Estimated by a model fitted to DFT

estimated HSE06 run on alpha-quartz SiO2, substitutional Hf on the Si site immediately neighbouring B substituting for Si (remark: shallow levels aren't counted) finished: E(0/-1) − E_VBM = 2.1 eV
estimated HSE06 run on w-AlN, complex of Be occupying one Al site and one Sc atom in place of a host Al atom at nearest-neighbour separation (remark: shallow levels aren't counted) finished: position of the 0/-1 level above the VBM = 1.04 eV
ML-HSE06 run on Hf0.5Zr0.5O2 in hafnia's polar orthorhombic form, with Hf and Zr in alternate (001) planes, Al atom occupying a Hf site paired with a missing Hf atom (remark: shallow levels aren't counted) finished: E(0/-1) − E_VBM = 1.22 eV